Machine-learning estimates, not calculations

ML-HSE06 predicts that a pair made of O-site F and Al-site Sn in θ-Al$_{2}$O$_{3}$ (remark: shallow levels aren't counted) has a transition level above valence band (+2/0) of 3.87 eV.

ML-HSE06 predicts that a pair made of C-site Pt and interstitial Na in 4H-CSi (remark: shallow levels aren't counted) has a transition level above valence band (+2/+1) of 1.01 eV.

surrogate HSE06 gives Re on Zr's site next to interstitial C in monoclinic ZrO2 (P21/c) (remark: shallow levels aren't counted) a transition level above valence band (0/-1) of 3.49 eV.

ML-HSE06 gives a pair made of Ge-site W and a missing Si atom in zinc-blende Si$_{0.5}$Ge$_{0.5}$ (ordered arrangement of the alloy atoms) (remark: shallow levels aren't counted) a transition level above valence band (+1/0) of 0.15 eV.

ML-estimated HSE06 gives a pair made of W-site Ga and W-site Zn in tungstenite (S$_{2}$W) (P6$_{3}$/mmc) (remark: shallow levels aren't counted) a transition level above valence band (-2/-3) of 0.95 eV.

surrogate HSE06 predicts that a pair made of Ti-site Ag and Ti-site Fe in tetragonal O$_{3}$SrTi (I4/mcm) (remark: shallow levels aren't counted) has a transition level above valence band (+3/+2) of 0.28 eV.

ML-estimated HSE06 gives a pair made of Hf-site Ca and interstitial N in ferroelectric orthorhombic HfO$_{2}$ (remark: shallow levels aren't counted) a transition level above valence band (-1/-3) of 3.05 eV.

ML-estimated HSE06 gives As on O's site next to Sr on Si's site in alpha-quartz SiO2 (P3221) (remark: shallow levels aren't counted) a transition level above valence band (+2/+1) of 1.55 eV.

ML-HSE06 gives a pair made of a substitutional Pt atom and interstitial N in Ge-I (remark: shallow levels aren't counted) a transition level above valence band (+1/0) of 0.09 eV.

ML-predicted HSE06 predicts that In on Ga's site next to interstitial vanadium (V, which isn't a vacancy) in wurtzite GaN (P63mc) (remark: shallow levels aren't counted) has a transition level above valence band (+2/+1) of 2.09 eV.

ML-estimated HSE06 predicts that a pair made of a substitutional Bi atom and interstitial Cu in Si-I (remark: shallow levels aren't counted) has a transition level above valence band (+2/+1) of 0.62 eV.

ML-estimated HSE06 predicts that a pair made of Si-site Nb and Si-site Sn in β-N$_{4}$Si$_{3}$ (P6$_{3}$/m) (remark: shallow levels aren't counted) has a transition level above valence band (+1/0) of 3.12 eV.